Machine-learning estimates, not calculations

tetragonal SrTiO3, Cd_Sr-Na_Sr pair by estimated HSE06 → binding energy with pair and constituents neutral 0.04 eV
Si (Fd-3m), cadmium migration by the interstitial mechanism, diamond-cubic, charge +2 by ML-predicted r2SCAN → migration enthalpy 0.55 eV
zinc-blende InP, complex of a single H interstitial and the Cl_i defect at nearest-neighbour separation by estimated HSE06 (remark: shallow levels aren't counted) → ε(+2/0) referenced to the valence band edge 0.4 eV
quartz-type GeO2, single P atom replacing Ge in the first coordination shell of Ca substituting for Ge by estimated HSE06 → pair binding energy for a Fermi level at the conduction band's bottom 1.72 eV
hexagonal La2O3 (P-3m1), interstitial Cl atom as a nearest neighbour of Ge at a site normally held by La by ML-predicted HSE06 (remark: shallow levels aren't counted) → transition level above valence band (0/-2) 3.63 eV
ZnS, interstitial N atoms with charge -3, zinc-blende by ML-r2SCAN → migration barrier 1.65 eV
wurtzite AlN (P63mc), complex of Mo at a site normally held by Al and a single Mg atom replacing Al at nearest-neighbour separation by ML-HSE06 → binding energy (positive if they attract) (Mg_Al(-1) + Mo_Al(0) → Mg_Al–Mo_Al(-1)) 0.11 eV
bixbyite In2O3 (Ia-3), complex of a N atom occupying an O site and Si in place of one O atom by surrogate HSE06 → binding energy (positive if they attract) (between neutral defects) 2.29 eV
In0.5Ga0.5As, with In and Ga in alternate (001) planes (the real alloy is mostly random), C_As-N_As complex by ML-predicted HSE06 → binding energy (positive if they attract) (C_As(-1) + N_As(0) → C_As–N_As(-1)) -0.19 eV
4H-silicon carbide (P63mc), defect pair of the vanadium interstitial and substitutional vanadium on the silicon site by ML-estimated HSE (remark: shallow levels aren't counted) → E_c − ε(3+/2+) 3.04 eV
low quartz (SiO2), nearest-neighbour configuration of interstitial Li and Be at an interstitial site by ML-HSE06 (remark: shallow levels aren't counted) → ε(+1/-1) referenced to the valence band edge 6.81 eV
2H-WSe2 (P63/mmc), As on W's site next to Ga on W's site by surrogate HSE06 → reaction energy gain for As_W(0) + Ga_W(-1) → As_W–Ga_W(-1) 0.42 eV
ZrO2, diffusing Ta interstitials with charge +1, tetragonal by ML-predicted HSE06 → activation energy for migration 1.87 eV
Hf0.5Zr0.5O2 in hafnia's polar orthorhombic form, with Hf and Zr in alternate (001) planes, Al_Zr-W_Hf pair by ML-estimated HSE06 (remark: shallow levels aren't counted) → -1/-2 thermodynamic level (from VBM) 4.86 eV
zinc-blende ZnTe, Mn interstitial, q = +2 by ML-predicted r2SCAN → migration barrier 0.62 eV
C (Fd-3m), interstitial C next to interstitial F by surrogate HSE06 (remark: shallow levels aren't counted) → transition level above valence band (+1/0) 0.2 eV